Learned estimates of DFT results for known or invented materials:

- monolayer Bi2Se3 on Co(0001): ML-r2SCAN+rVV10 with HSE06 band edges (remark: this method failed a lab check) Schottky barrier to the conduction band -0.80 eV
- SrPdF5 [C2/c]: ML-r²SCAN E_form -2.66 eV per atom
- Sr6La9Al10Zn4 [P-4]: ML-r²SCAN E_form -0.31 eV per atom
- Ti5Si3 on ZnO(000-1): ML-r2SCAN with HSE06 band edges (remark: this method failed a lab check) Schottky barrier to the conduction band 0.14 eV
- amorphous SiO2/HfO2 stack with an oxide layer whose cations are 50% silver and 50% zirconium: ML-r²SCAN (remark: a learned potential made the glass; this method failed a lab check; the HfO2 is largely crystalline) threshold voltage shift -0.677 V
- ErMoO4F [P21/c], (10-2) slab: ML-r2SCAN+rVV10 (remark: 4f levels left out) ionization energy 8.15 eV
- VFeSb(110) [F-43m]/BaCeO3(010) [Pnma] heterostructure: ML-r2SCAN+rVV10 with HSE06 band edges ΔE_v (film relative to the substrate) 2.26 eV
- LiGe2N3 [C2/c]: ML-r²SCAN shear modulus 88 GPa